These calculated values have been blurred a little, so none is exact

The 1NN complex of a single F interstitial with Ge substituting for Zr in monoclinic ZrO2 was studied in approximate HSE06 (remark: Ge_Zr–F_i can rearrange into a lower defect), where its thermodynamic -1/-3 level above the valence band equals 3.95 eV.